Estimates, from a fitted model

Table. ML-estimated energy of formation [eV/atom].
Sm2Ti4O11: -3.51
Lu2Sr2O5: -3.53
Ti3Mn4: -0.27
Na2Co3O4: -1.44
SrPt3: -0.58
Sb3Ni: -0.17
SrRe: 0.23
Zr5As3: -1.15